Estimates from a network trained on simulations for real and hypothetical materials (not calculations):

Pt2CrSb in I4/mmm | ML-r²SCAN | 633 nm reflectance 56.2 %
TiNbSn4 in I4/mcm | ML-r²SCAN | ħω_p (intraband, unscreened) 3.50 eV
BiO₈RbS₂ in R32, no. 155 | ML-r2SCAN shifted to the HSE06 gap + spin-orbit coupling | refractive index at 589 nm (E ⊥ c) 1.75
LiO₆OsRh₂ in P2₁/c, no. 14 | ML-r²SCAN | vib. free energy (1000 K) -182 meV/atom
K₂Sb₅Se₅Te₅Tl₃ in C2, no. 5 | ML-r2SCAN+rVV10 | cohesion energy 2.87 eV atom⁻¹
Ag2HgTeSe4 in Pmn21 | ML-r2SCANh | bandgap calculated with spin–orbit coupling (SOC) 1.07 eV
ErO₄Pu in I4₁/a, no. 88 | ML-r2SCAN+U | theoretical minimum κL 1.02 W/(m K)
Ba₂Ge₃NbPd₄ in P-4m2, no. 115 | ML-r²SCAN | Debye temperature θD 227 K
F₁₂Sb₂Sr in P-1, no. 2 | ML-HSE06+D3 | ρ 4.61 g/cm3
K12MnCd2I18 in Ima2 | ML-r2SCAN+U+rVV10 | specific heat cv at 298 K 0.267 kJ/(kg K)
AsNp(PO4)2 in C2 | ML-r2SCAN shifted to the HSE06 gap | optical absorption edge at 1 μm⁻¹ (direct transitions only) 3.36 eV
CuIn₃La₄ in P4/mmm, no. 123 | ML-r²SCAN | C_abs/V of a small sphere in water (400–700 nm) 18.4 μm²/μm³